Output of a DFT surrogate for possibly hypothetical materials (not first-principles results)

When the In2Mg (010) surface [No. 65] is calculated with ML-r2SCAN+rVV10, the work function φ is 4.01 eV. When ordered Ba0.25Ca0.75Te [No. 221] is calculated with ML-r2SCAN+rVV10, the CBM effective mass is 0.39 m₀. We ran ML-r2SCAN+rVV10 on Ba4La2Mg3Pd21 [No. 64] and found that its modulus of elasticity in shear is 33.8 GPa. We ran ML-DFT-r2SCAN on Ti3Ge7O20 [Cmmm] (remark: without LO-TO splitting) and found that its top zone-centre optical mode is 850 cm^-1.